Estimates, from a fitted model

ML-estimated volume per atom [Å³]:
cesium lanthanum chloride (Cs2LaCl5): 34.6
Rb3InP2: 35.5
calcium nickel oxide (CaNiO2): 11.53
monoclinic Cs2NbS5O (P21/c, #14): 28.9
Mo3H9Br3I4O4: 19.41
indium titanium sulfide (InTi4S3): 16.45
Ga2SbS4Cl7: 27.8
Cs6Co2C4SO16: 17.47